1. K2ThU3O12 (R-3m): ML-r2SCAN meta-GGA hole effective mass m_h* in the (001) plane 2.9 m0
2. SrIn2O6 (P-31m): ML-r2SCAN meta-GGA hole effective mass m_h* in the (001) plane 4 m0
3. Li2TcO3F3 (P31m): ML-r2SCAN meta-GGA hole effective mass m_h* in the (001) plane 9 m0
4. YThTaO6 (#149): ML-r2SCAN meta-GGA hole effective mass m_h* in the (001) plane 3 m0
5. Rb4LuSbCl12 (#123): ML-r²SCAN+rVV10 hole effective mass m_h* in the (001) plane 2.1 m0
6. CaGe(SO4)3 (R3c): ML-r2SCAN meta-GGA hole effective mass m_h* in the (001) plane 12 m0
7. TlNbO3 (#148): ML-r²SCAN+rVV10 hole effective mass m_h* in the (001) plane 0.5 m0
8. CsRaBiTeO6 (#131): ML-r2SCAN meta-GGA hole effective mass m_h* in the (001) plane 0.7 m0
9. PbGeOS (#129): ML-r²SCAN+rVV10 hole effective mass m_h* in the (001) plane 0.4 m0
10. K2BrF (#129): ML-r²SCAN+rVV10 hole effective mass m_h* in the (001) plane 3 m0
11. Rb5CoAgS4 (P63/m): ML-r²SCAN+rVV10 hole effective mass m_h* in the (001) plane 24 m0
12. NaVF6 (#148): ML-r2SCAN meta-GGA hole effective mass m_h* in the (001) plane 14 m0
13. Rb2Li2ZrTiN4O16 (P-3): ML-r2SCAN meta-GGA hole effective mass m_h* in the (001) plane 14 m0
14. TeFeF6 (#162): ML-r²SCAN+U+rVV10 hole effective mass m_h* in the (001) plane 16 m0
15. CaAl2Sb2O7 (R32): ML-r2SCAN meta-GGA hole effective mass m_h* in the (001) plane 3.1 m0
16. CaSnF6 (#148): ML-r2SCAN meta-GGA hole effective mass m_h* in the (001) plane 16 m0
17. Ba2La2O5 (P4/mmm): ML-r2SCAN meta-GGA hole effective mass m_h* in the (001) plane 1.2 m0
18. RbCs2YbAs2O8 (#164): ML-r2SCAN meta-GGA hole effective mass m_h* in the (001) plane 13 m0
19. Cs4K3LiBr8 (#166): ML-r²SCAN+rVV10 hole effective mass m_h* in the (001) plane 4 m0
20. Mg2PdH4 (#139): ML-r2SCAN meta-GGA hole effective mass m_h* in the (001) plane 0.6 m0
21. NaAl3(Te2O5)3(TeO3)2 (#190): ML-r2SCAN meta-GGA hole effective mass m_h* in the (001) plane 5 m0
22. MgSnWO6 (#163): ML-r2SCAN meta-GGA hole effective mass m_h* in the (001) plane 7 m0
23. Cs3Bi3ZrS8 (#166): ML-r²SCAN+rVV10 hole effective mass m_h* in the (001) plane 0.8 m0
24. Si2H30ZnO18S2 (#148): ML-r²SCAN+rVV10 hole effective mass m_h* in the (001) plane 21 m0
25. Al4Te3S (#186): ML-r²SCAN+rVV10 hole effective mass m_h* in the (001) plane 1.2 m0
26. SrCa2As2 (P-3m1): ML-r²SCAN+rVV10 hole effective mass m_h* in the (001) plane 2.4 m0
27. RbSc(SH)2 (#87): ML-r2SCAN meta-GGA hole effective mass m_h* in the (001) plane 1.2 m0
28. Na3Li3PdF8 (R-3): ML-r2SCAN meta-GGA hole effective mass m_h* in the (001) plane 17 m0
29. Li14MgC4 (I-42d): ML-r2SCAN meta-GGA hole effective mass m_h* in the (001) plane 2.5 m0
30. K3As (#194): ML-r²SCAN+rVV10 hole effective mass m_h* in the (001) plane 4 m0
31. CsMgScCl6 (P312): ML-r²SCAN+rVV10 hole effective mass m_h* in the (001) plane 9 m0
32. PbMgO3 (#161): ML-r2SCAN meta-GGA hole effective mass m_h* in the (001) plane 4 m0